According to ML-r²SCAN, SnPdRh2 (I4/mmm) has a bulk elastic modulus of 206 GPa. According to ML-r2SCAN+rVV10, a (101)-oriented surface of BiTlZn4As4 (P2/m) has a surface energy of 0.50 J m⁻².